Estimated by a model fitted to DFT

According to surrogate r2SCAN+rVV10, the barium tungstate (001) [I41/a]/ferric oxide (10-11) [R-3c] interface has a work of separation per unit area of 0.95 J m-2.
According to surrogate r2SCAN+rVV10, the LaMg3(100) [Fm-3m]/Sr2Sn(100) [Pnma] interface (remark: this method failed a lab check: work of separation) has a work of separation per unit area of 1.09 J m-2.